Y0.5Bi0.5ScO3/Ba0.5Ca0.5Zr0.25Hf0.75O3 on SrZr0.5Hf0.5O3(001) was studied in an ML model of a dielectric-dependent hybrid+SOC (remark: this method failed a lab check), where its CBM of the second layer relative to the first layer equals 0.57 eV.
Within ML-r²SCAN with hybrid band edges, amorphous Be₀.₈Ti₀.₂O₁.₂ on 4H-SiC (remark: a learned potential made the glass; this method failed a lab check) is found to have an electron injection barrier of 0.47 eV.